Estimates for ideal, clean interfaces

Fm-3m PtSn2(111) on P-6m2 ZrTe(10-10) | ML-predicted r2SCAN+rVV10 | ideal work of separation: 0.6 J m⁻²
TaS2(0001)/cubic C(111) junction | ML-predicted r2SCAN+rVV10 (remark: this method failed a lab check: work of separation) | ideal work of separation: 1.4 J m⁻²
TmAu(111)/CaCl2(110) junction | ML-predicted r2SCAN+rVV10 (remark: this method failed a lab check: work of separation) | ideal work of separation: 0.7 J m⁻²
Ba3SnO(110)/Zr5Si3(10-10) junction | ML-predicted r2SCAN+rVV10 | ideal work of separation: 2.1 J m⁻²
Zr3GeO8(001)/ScAlN2(010) [wurtzite (10-10)] junction | ML-predicted r2SCAN+rVV10 | ideal work of separation: 2.1 J m⁻²
Pnma Cr3C(010) on P6/mmm LaCu2(0001) | ML-predicted r2SCAN+rVV10 | ideal work of separation: 4.1 J m⁻²
Pm-3m LaSn3(110) on Pm-3m ScPt3(100) | ML-predicted r2SCAN+rVV10 | ideal work of separation: 3.1 J m⁻²
Pm-3m SrMg(100) on P6/mmm TaB2(0001) | ML-predicted r2SCAN+rVV10 | ideal work of separation: 3.1 J m⁻²
Y3Ge4(001)/Sc3InN(111) junction | ML-predicted r2SCAN+rVV10 | ideal work of separation: 2.3 J m⁻²
MgPd(111)/NiTe2(0001) junction | ML-predicted r2SCAN+rVV10 | ideal work of separation: 1.7 J m⁻²
As2O5(101)/GaF3(0001) junction | ML-predicted r2SCAN+rVV10 | ideal work of separation: 0.6 J m⁻²
V2B3(010)/TaNi2(001) junction | ML-predicted r2SCAN+rVV10 | ideal work of separation: 5 J m⁻²
hexagonal Co(0001)/YPtSb(110) junction | ML-predicted r2SCAN+rVV10 (remark: this method failed a lab check: work of separation) | ideal work of separation: 2.6 J m⁻²
Y(0001) on KMgF3(110) (cubic perovskite structure) | ML-predicted r2SCAN+rVV10 (remark: this method failed a lab check: a work of adhesion's change between two substrates) | ideal work of separation: 0.9 J m⁻²
LuNiSb(110)/KNdS2(10-14) junction | ML-predicted r2SCAN+rVV10 | ideal work of separation: 0.9 J m⁻²
Ni3Se2(10-11)/MoO3(100) junction | ML-predicted r2SCAN+rVV10 (remark: this method failed a lab check: work of separation) | ideal work of separation: 0.6 J m⁻²